compound  method  remark  φ_Bn [eV]
RhSn2–CdZnTe2(001) interface  ML-r2SCAN with HSE06 band edges  this method failed a lab check  0.70
ZrZn2–O-terminated diamond(110) interface  ML-r2SCAN with HSE06 band edges  this method failed a lab check  3.58
NiZn on Si(110), with segregated Ga  ML-r2SCAN with HSE06 band edges  this method failed a lab check  0.52
TaPd3–c-BN(110) interface  ML-r2SCAN with HSE06 band edges  this method failed a lab check  2.90
Y–ZnO(0001) interface  ML-r2SCAN with HSE06 band edges  this method failed a lab check  0.13
CrB–GaAs(001) interface  ML-r2SCAN with HSE06 band edges  this method failed a lab check  0.63
Au2Ga–Si(111) interface, with interfacial Sb  ML-r2SCAN with HSE06 band edges  this method failed a lab check  0.51
TiZn2–β-Ga2O3(100) interface  ML-r2SCAN with HSE06 band edges  this method failed a lab check  0.13